GaSb(100) contacted by Sc₅Si₃
functional: ML-r²SCAN
interfacial energy per unit area (γ_int): 0.07 J/m^2

melt-quenched amorphous aluminum silicon oxynitride (Si/(Al+Si) = 0.06, N/(N+O) = 0.33)
functional: ML-r²SCAN+rVV10
remark: a learned potential made the glass
E: 187 GPa

CsTaO3 (Pm-3m), (210) surface
functional: ML-r²SCAN
surface energy γ: 0.57 J/m^2

Sc₂Ga₃Si (Pmm2, no. 25)
functional: ML-r²SCAN
resistivity ρ at 300 K: 29.1 μΩ cm

LaCrP₄ (P2₁/m, no. 11)
functional: ML-r²SCAN+rVV10
shear modulus: 53 GPa

TlBa₂TaO₆ (I4/m, no. 87)
functional: ML-r²SCAN
predicted band-gap energy: 2.91 eV

Li₃Mn₉O₄F₁₈ (010) surface (Cc, no. 9), from the bulk band edges
functional: ML-HSE06
ionization energy: 6.70 eV

HfGa (510) surface (C2/m, no. 12)
functional: ML-r²SCAN
work function: 4.38 eV

BeZnOS (100) surface (Cmcm, no. 63), from the bulk band edges
functional: ML-r²SCAN
ionization energy: 6.06 eV

Cu2NiTeO6 (I212121)
functional: ML-r²SCAN+U
average linear thermal expansivity at room temperature: 7.8 ×10⁻⁶ K⁻¹

MnRh₂Al₃ (103) surface (P4/mmm, no. 123)
functional: ML-r²SCAN
work function: 4.74 eV

P-6m2 TaN(11-20) on I41/a BaMoO4(101)
functional: ML-r²SCAN+rVV10
remark: this method failed a lab check
interface separation energy: 1.56 J/m^2

Rb₂NaGaAs₂ (Ibam, no. 72)
functional: ML-r²SCAN+rVV10
effective mass of electrons: 0.180 m₀

amorphous Ba0.9Er0.1O1.05 on 4H-SiC
functional: ML-r²SCAN with hybrid band edges
remark: a learned potential made the glass; this method failed a lab check; 4f levels left out
electron barrier height: -0.51 eV

amorphous Si63B20Al17 oxynitride with 67% N
functional: ML-r²SCAN+rVV10
remark: a learned potential made the glass
E: 183 GPa

Ca₂AlO₂N (Cmc2₁, no. 36), zinc interstitial defect (Znᵢ), in the growth regime where the defect forms most readily
functional: ML-r²SCAN with HSE06 band edges
remark: further charges may be stable
defect formation energy at mid-gap: 3.29 eV

β-Ga₂O₃(010) contacted by ZrPt₃
functional: ML-r²SCAN with HSE06 band edges
remark: this method failed a lab check
n-type Schottky barrier height: 0.51 eV

P63/mmc V2AlC(0001) on R-3m PdCoO2(0001)
functional: ML-r²SCAN+rVV10
remark: this method failed a lab check
interface separation energy: 6.31 J/m^2

melt-quenched amorphous zinc calcium lanthanum oxynitride (Ca/(Zn+Ca+La) = 0.3, La/(Zn+Ca+La) = 0.06, N/(N+O) = 0.5)
functional: ML-r²SCAN+rVV10
remark: a learned potential made the glass
density ρ: 4.67 g/cm3

RhMoO₄Cl (C2/m, no. 12)
functional: ML-r²SCAN
direction-averaged phonon thermal conductivity of the isotopically pure crystal at room temperature from the Boltzmann transport equation with r2SCAN: 4.8 W/(m·K)

V₂Co(FeO₄)₂(TeO₃)₂ (P1̄, no. 2)
functional: ML-r²SCAN+U
hole effective mass mp*: 11.7 m₀

Hf₂Ir₅Rh₄C₂ (211) surface (P4/mbm, no. 127)
functional: ML-r²SCAN
meta-GGA (r2SCAN) adsorption energy for *H: -0.96 eV

NaTa0.25Sb0.75O3/La0.5Bi0.5ScO3 on LSAT(001)
functional: an ML model of a dielectric-dependent hybrid + spin-orbit coupling
remark: this method failed a lab check
band offset CBM(La₀.₅Bi₀.₅ScO₃) − CBM(NaTa₀.₂₅Sb₀.₇₅O₃): 0.87 eV

LiMg₂ScS₄ (P2/m, no. 10)
functional: ML-r²SCAN
effective mass of electrons: 0.61 m₀

PbIrO₄ (I4₁/a, no. 88)
functional: ML-r²SCAN
remark: without LO-TO splitting
highest phonon wavenumber at q = 0 (without LO–TO splitting): 724 1/cm

diamond(110) contacted by Lu
functional: ML-r²SCAN
interfacial energy per unit area (γ_int): 2.49 J/m^2

Mg4TaSbAs6Pt8 (P-4m2)
functional: ML-r²SCAN
plasma energy ħω_p: 2.76 eV

AsBiO4 (P2/c), (010) surface, from the bulk band edges
functional: ML-HSE06
ionization energy: 7.97 eV

Sc₃Mo₈N₁₆ (P3̄c1, no. 165)
functional: ML-r²SCAN
bulk modulus B: 288 GPa

GaN–amorphous Sm₀.₆Al₀.₄O₁.₅ interface
functional: ML-r²SCAN with hybrid band edges
remark: a learned potential made the glass; this method failed a lab check; 4f levels left out
electron barrier height: 1.75 eV

4H-SiC(0001̄) contacted by YSn₃
functional: ML-r²SCAN
interfacial energy per unit area (γ_int): 1.24 J/m^2

PtZnSn₂ (P3̄m1, no. 164)
functional: ML-r²SCAN
plasma energy ħω_p: 6.58 eV